compound & symmetry & system & method & remark & result \\
\hline
K$_{4}$RbSi$_{2}$Ag$_{3}$S$_{8}$ & P6$_{3}$mc & - & ML-HSE06 & - & high-frequency dielectric constant 4.0 \\
Sr$_{3}$Cr$_{3}$SbSi$_{2}$O$_{14}$ & P321 & - & ML-r²SCAN+U and HSE06 & - & high-frequency dielectric constant 3.4 \\
TiIr on a Ge(110) substrate & - & - & ML-r²SCAN with HSE06 band edges & this method failed a lab check & barrier height Φ$_{Bn}$ 0.5 eV \\
NiHfGe$_{2}$O$_{7}$ & P1 & - & ML-r²SCAN & - & ε$_{s}$ 12 \\
a-Ga$_{0.7}$Zr$_{0.3}$O$_{1.65}$/1L-WSe$_{2}$ gate stack & - & - & ML-r²SCAN with hybrid band edges & a learned potential made the glass; this method failed a lab check & conduction-band offset ΔE$_{c}$ (Ga$_{0.7}$Zr$_{0.3}$O$_{1.65}$ relative to WSe$_{2}$) 0.2 eV \\
β-Al$_{1.5}$In$_{0.25}$Ga$_{0.25}$O$_{3}$/β-AlIn$_{0.25}$Ga$_{0.75}$O$_{3}$ grown on β-Al$_{0.25}$In$_{0.25}$Ga$_{1.5}$O$_{3}$(010) & - & - & an ML model of a dielectric-dependent hybrid + SOC & this method failed a lab check & conduction-band offset (β-AlIn$_{0.25}$Ga$_{0.75}$O$_{3}$ minus β-Al$_{1.5}$In$_{0.25}$Ga$_{0.25}$O$_{3}$) -0.3 eV \\
trigonal BaMg$_{2}$Bi$_{2}$(0001) on cubic CdO(100) & - & - & ML-r²SCAN+rVV10 & this method failed a lab check & work of separation 1.3 J m⁻² \\
Zr$_{5}$As$_{4}$ & P6$_{3}$/mcm & - & ML-r²SCAN & - & Drude plasma energy ħΩ_p 2.9 eV \\
Zn dissolved in Al at 800 K & - & - & ML-r²SCAN & - & free energy of solute segregation to grain boundaries -0.2 eV \\
Sr$_{3}$P$_{4}$ & Fdd2 & S$_\text{P}$ defect & ML-HSE06 & further charges may be stable & trap level E$_{t}$ − E$_{v}$ (1-/0) 0.9 eV \\
ZrCo & Pmma & (111) surface & ML-r²SCAN & - & vacuum work function 3.6 eV \\
GeH$_{6}$C$_{5}$S$_{5}$ & P-3m1 & S$_\text{H}$ defect & an ML model of the study of a defect (r²SCAN+rVV10, against HSE06's band edges) & further charges may be stable & ΔH$_{f}$ of the defect at E$_{F}$ = E$_{VBM}$ + E$_{g}$/2 in its most favorable growth limit 1.2 eV \\
LaNiSb & I41md & - & ML-r²SCAN & - & Drude plasma energy ħΩ_p 1.7 eV \\
Zn$_{3}$Zr$_{2}$TiN$_{6}$ & P31m & - & ML-r²SCAN & without LO-TO splitting & top zone-centre optical mode 699 cm^-1 \\
Li$_{2}$HfPd$_{2}$Ag & P4/mmm & - & ML-r²SCAN & - & E$_{f}$ -0.4 eV atom⁻¹ \\
Ag(001) on Si-ended La2SiO5(010) (X1 oxyorthosilicate structure) & - & - & ML-r²SCAN+rVV10 with HSE06 band edges & - & barrier height Φ$_{Bn}$ 2.3 eV \\